In place of calculations or measurements, all entries below give a machine-learned model's estimate of what the named method would yield. Some random noise has been added.

[ML-estimated HSE06] The pair binding energy (neutral defects, > 0 is attractive) for a complex of a cadmium substitutional and a platinum substitutional (Cd(Ge)–Pt(Ge)) in germanium (Ge) is about 0.5 eV.
The ML-estimated HSE06 data give the binding energy (neutral pair relative to its separate neutral parts, positive if bound) for gold on the Te sublattice as a nearest neighbour of an adsorbed oxygen atom in ML MoTe₂ as about 1.1 eV.
For the RuAl(110)-on-W-terminated tungsten carbide-structured WC(0001) interface carrying a sheet density of 4.8e14 carbon atoms per cm² (remark: this method has passed no lab check, and failed one on pairs that react), ML-estimated r2SCAN+rVV10 gives the work of separation (relaxed, with the impurity staying on whichever surface gives the lower energy) as 4.66 J m-2.
Going by ML-estimated r²SCAN, the segregation energy (final minus initial energy as the dopant leaves the semiconductor interior for the best interface site) for the Ga/Si(111) interface with the niobium interstitial (remark: an idealized interface) should be -1.99 eV.
Here the binding energy Eb (energy released on pairing) for neutral defects for a Zr interstitial adjacent to a vanadium interstitial in GaSb-I is given by ML-estimated HSE06 as 1.0 eV.
ML-estimated HSE06 puts the pairing energy (isolated defects minus complex) for neutral pair from neutral constituents for the Ge_Si-Cd_Si associate in Si at 0.1 eV.
Result for the Se_{Ge}–Pt_{Ge} complex in zinc-blende SiGe (#216, ordered alloy phase), ML-estimated HSE06 level, binding energy (positive if they attract) (between neutral defects): 1.4 eV.
[ML-estimated HSE06] The pairing energy (energy cost of separating the pair) for neutral defects for an Au–As defect pair (AuW–AsSe) in 2H-WSe2 is 0.9 eV.
Estimated interfacial segregation energy (energy at the preferred interface site, taking the semiconductor interior as zero) for the Al_Si substitutional defect located at the SiGe(001)/NbSi₂ (CrSi2 type) boundary (remark: an idealized interface) (ML-estimated r²SCAN): -1.0 eV.
We report the ML-estimated r²SCAN energy of segregation (dopant at the optimal interface site minus dopant in the semiconductor) for the niobium interstitial at the interface between TiAl₂ (relaxed from COD 1528043) and Si(001) (remark: an idealized interface) as -1.7 eV.
We consider a complex of the vanadium interstitial and germanium-site cobalt in zincblende Si₀.₅Ge₀.₅ (ordered alloy), for which the ML-estimated HSE06 binding energy (energy released on pairing) for neutral pair from neutral constituents is about 2.07 eV.
[ML-estimated r²SCAN] The interfacial segregation energy for tellurium on the Ge sublattice at the interface between ErSi and Ge(001) (remark: an idealized interface) is about -2.4 eV.
The table lists the ML-estimated r²SCAN interfacial segregation energy (energy at the preferred interface site, taking the semiconductor interior as zero) for an extra tantalum atom between lattice sites at the junction of EuSi₂ (ThSi2 type) and Si(110) (remark: an idealized interface) as -3.35 eV.
If ML-estimated r²SCAN is used for the W (bcc)/Ge(001) interface with an extra platinum atom between lattice sites (remark: an idealized interface), the resulting interface segregation energy (lowest-energy interface site minus semiconductor bulk site) is -2.1 eV.
Turning to the (Ca_{La} + N_{O}) complex in hexagonal La2O3, the ML-estimated HSE06 association energy (isolated defects minus complex) for neutral pair from neutral constituents amounts to 0.60 eV.
ML-estimated r2SCAN+rVV10 predicts the relaxed work of separation (impurity left on the energetically preferred surface) for the Ni(111)/rhombohedral trifluoride-structured AlF₃(112̄0) interface after the addition of sulfur at an areal density of 10.1 nm^-2 (remark: this method failed a lab check: a work of adhesion's change between two substrates) to be 0.2 J m-2.
